Learned estimates of DFT results for real and hypothetical materials (not first-principles results)

Task: estimate the ML-DFT (r2SCAN) result for CaAu4Zn2Ga (R-3m).
Answer: smallest intraband plasma frequency 4.82 eV

Task: estimate the ML-DFT (r2SCAN) result for ThPtGa (P-62m).
Answer: smallest intraband plasma frequency 2.30 eV

Q: What does ML-DFT (r2SCAN) give for Nb5Zn2Cu (I4/mmm)?
A: The smallest intraband plasma frequency is 3.98 eV.

Q: What does ML-DFT (r2SCAN) give for tetragonal FeCu4Zn5 (#123)?
A: The smallest intraband plasma frequency is 6.30 eV.

Task: estimate the ML-DFT (r2SCAN) result for BaY4CuRu3Rh3 (Pmmn).
Answer: smallest intraband plasma frequency 1.70 eV

Q: What does ML-DFT (r2SCAN) give for orthorhombic GaAu5In7 (#44)?
A: The smallest intraband plasma frequency is 4.61 eV.

Task: estimate the ML-DFT (r2SCAN) result for monoclinic Ti2Rh3Pt2 (#12).
Answer: smallest intraband plasma frequency 3.12 eV

Task: estimate the ML-DFT (r2SCAN) result for monoclinic MgMnMoRh (#5).
Answer: smallest intraband plasma frequency 1.61 eV